Neural-network predictions for known or invented materials (not first-principles results):

Within an ML model of the study of adsorption in HSE06+D4 (starting from r²SCAN's structures), the PdHfSb(001) surface (I4/mmm) is found to have an adsorption energy of hydrogen from HSE06 with the D4 dispersion correction of 0.21 eV.
the Mg6Rh5(112) surface (C2/c) was studied in ML-BEEF-vdW, on RPBE's structures, where its ΔE_CH3* (BEEF-vdW) equals 0.48 eV.
Within ML-RPBE, the RbMo6S8(10-14) surface (R-3) is found to have a ΔE_OH* (RPBE) of 0.06 eV.
The (11-20) surface of Er3Te16Mo18Se8 (R-3) was studied in ML-r2SCAN meta-GGA, where its adsorption energy of OH calculated with the r²SCAN functional equals -0.84 eV.
the Mg3GeAs(20-1) surface (Cm) was studied in an ML model of the study of adsorption in HSE06 (starting from r²SCAN's structures), where its O adsorption energy (HSE06) equals -0.74 eV.
Within ML-r2SCAN meta-GGA, the (001) surface of ZnVAl14 (P2/m) is found to have an E_ads(Cl) from r2SCAN of -1.19 eV.
The (203) surface of NbNi2As3 (Pnma) was studied in an ML model of the study of adsorption in HSE06+D4 (starting from r²SCAN's structures), where its adsorption energy of hydrogen from HSE06 with the D4 dispersion correction equals -0.39 eV.
Within ML-r2SCAN meta-GGA, the Hf5Al3(101) surface (P4/mmm) is found to have an adsorption energy of NH2 calculated with the r²SCAN functional of -1.87 eV.